# ML estimates for materials that may not exist

formula  symmetry  functional  result
Mg2Ni4AuP3  P63mc  ML-r2SCAN  Drude plasma frequency 3.47 eV
SnGaNi2Ca  #129  ML-r2SCAN  Drude plasma frequency 4.71 eV
Sn2Pt3Cu2  #12  ML-r2SCAN  Drude plasma frequency 5.81 eV
Ta2Tl3O6  #193  ML-r²SCAN+rVV10  Drude plasma frequency 3.20 eV
Pb2Al2La3  #12  ML-r2SCAN  Drude plasma frequency 2.26 eV
CoW2P3  #12  ML-r2SCAN  Drude plasma frequency 2.68 eV
CaB6  Pm-3m  ML-r2SCAN  Drude plasma frequency 2.43 eV
Fe8In2Mg2La3Ca3  #8  ML-r2SCAN  Drude plasma frequency 1.66 eV
V2NiSe6  #12  ML-r²SCAN, from the Fermi surface  average Drude plasma frequency 1.98 eV
GaBa2Ge2  #12  ML-r2SCAN  Drude plasma frequency 1.94 eV
CuIrCo2Zr8  #21  ML-r2SCAN  Drude plasma frequency 2.29 eV
Ag7MgLa2  #115  ML-r2SCAN  Drude plasma frequency 4.04 eV
Al2Ga12Zn5  #12  ML-r2SCAN  Drude plasma frequency 6.11 eV
NaCa8ZnSiRh  #160  ML-r2SCAN  Drude plasma frequency 2.20 eV
Au5Pb4Pt4Sc2  #6  ML-r2SCAN  Drude plasma frequency 3.56 eV
SrTa6In2  P4/mmm  ML-r2SCAN  Drude plasma frequency 3.61 eV